# ML estimates for real and hypothetical materials

CdRuGd₂ [No. 123] by ML-DFT (r2SCAN) -> rigidity modulus 30 GPa
SnCo₄La₂As₃ [No. 115] by ML-DFT (r2SCAN) -> rigidity modulus 61 GPa
Ir₃BiDy₂O₉ [No. 7] by ML-DFT (r2SCAN) -> rigidity modulus 70 GPa
Mg3Mn2Ga3Se4S6 [R-3] by ML-DFT (r2SCAN) -> rigidity modulus 21 GPa
PbInBrCl₄ [No. 17] by ML-DFT (r2SCAN) -> rigidity modulus 8 GPa
Ti₈Si [No. 29] by ML-DFT (r2SCAN) -> rigidity modulus 52 GPa
GaMg₃Sc₄ [No. 123] by ML-DFT (r2SCAN) -> rigidity modulus 34 GPa
NiTi₃O [No. 63] by ML-DFT (r2SCAN) -> rigidity modulus 92 GPa
Zr₂KSbTe₂ [No. 164] by ML-r²SCAN+rVV10 -> rigidity modulus 30 GPa
AlPt₅ [No. 189] by ML-DFT (r2SCAN) -> rigidity modulus 54 GPa
Ga₂Zn₃Pr₃La₂Si₅ [No. 47] by ML-DFT (r2SCAN) -> rigidity modulus 62 GPa
MgAgSb3Te3MoPt [P1] by ML-r²SCAN+rVV10 -> rigidity modulus 30 GPa
Sn₂GaAl₃Mg₂Yb₄ [No. 129] by ML-DFT (r2SCAN) -> rigidity modulus 39 GPa
RbCsB₂O₄ [No. 1] by ML-DFT (r2SCAN) -> rigidity modulus 11 GPa
Cr₃As₄O₁₄ [No. 2] by ML-r²SCAN+U -> rigidity modulus 55 GPa
RhLiO₂ [No. 166] by ML-DFT (r2SCAN) -> rigidity modulus 58 GPa
Ga₂PtZn [No. 47] by ML-DFT (r2SCAN) -> rigidity modulus 34 GPa
Ga₂ZnMgBa [No. 63] by ML-DFT (r2SCAN) -> rigidity modulus 29 GPa
Ga₂AuMgBa [No. 44] by ML-DFT (r2SCAN) -> rigidity modulus 27 GPa
Hf₂NiS₄ [No. 164] by ML-DFT (r2SCAN) -> rigidity modulus 38 GPa
N₂H₈PdCl₆ [No. 14] by ML-r²SCAN+rVV10 -> rigidity modulus 10 GPa
Sc₃LaCa₂ [No. 123] by ML-DFT (r2SCAN) -> rigidity modulus 18 GPa
Nb₆P₃H [No. 146] by ML-DFT (r2SCAN) -> rigidity modulus 99 GPa
CaLi₃SiHSe₅ [No. 100] by ML-DFT (r2SCAN) -> rigidity modulus 17 GPa